Surrogate-model predictions for known or invented materials (not first-principles results):

SrLa₃Nb₂SbO₁₃ in P3̄1c, temp. 300 K
functional: ML-r2SCAN meta-GGA
κL (isotopically pure): 2.14 W/m·K

RhSiF₆ in P1̄, temp. 300 K
functional: ML-r²SCAN+U
κL (isotopically pure): 8.8 W/m·K

Mg₃N₆Te₂ in C2/m, temperature: 300
functional: ML-r2SCAN meta-GGA
r2SCAN-BTE orientationally averaged lattice thermal conductivity at room temperature in the isotopically pure limit: 8.1 W/m·K

Na4Nb2SbAsO12 in C2
functional: ML-r2SCAN meta-GGA
r2SCAN-BTE orientationally averaged lattice thermal conductivity at room temperature in the isotopically pure limit: 2.27 W/m·K